O6 Sc2 W1 [No. 29], neutral Sc vacancy, scandium-rich environment / ML-DFT (r2SCAN) / defect formation enthalpy ΔHf 13.11 eV
LaSc3S6 [P21/m], neutral S vacancy, S-rich / ML-r²SCAN+rVV10 / defect formation enthalpy ΔHf 3.15 eV
Na2 O6 Te1 Zr1 [No. 146], neutral O vacancy, oxygen-rich environment / ML-DFT (r2SCAN) / defect formation enthalpy ΔHf 3.03 eV
Mo3 Nb1 Ta1 W1 [No. 11], neutral Nb vacancy, niobium-rich environment / ML-DFT (r2SCAN) / defect formation enthalpy ΔHf 3.81 eV